Values estimated by a neural network for materials that may not exist:

crystal	space group	functional	cohesive energy with spin-orbit coupling [eV/atom]
YSn6Pd15Pt8	I4/mmm	ML-DFT-r2SCAN	4.69